Compound & Functional & Remark & Work of separation [J/m²] \\
\hline
YAlO$_{3}$ (010) covered by CoAl (110) & ML-r2SCAN+rVV10 & this method failed a lab check & 2.2 \\